Values estimated by a neural network for known or invented materials (not first-principles results)

Q: What does ML-r2SCAN+U give for KMgCoCl<sub>5</sub> in C2/c?
A: The mean electron effective mass is 33 electron masses.

Q: What does ML-r2SCAN meta-GGA give for FeZr4Al3 in P4/mmm?
A: The formation energy is -0.34 eV per atom.

Task: estimate the ML-r2SCAN on a learned potential's paths result for Cu vacancy migration in AuCu<sub>2</sub> in Fm-3m (path: the easiest).
Answer: migration barrier 0.57 eV

Task: estimate the ML-HSE06 hybrid DFT result for Rb4VF6 in R-3c.
Answer: electronic permittivity 2.08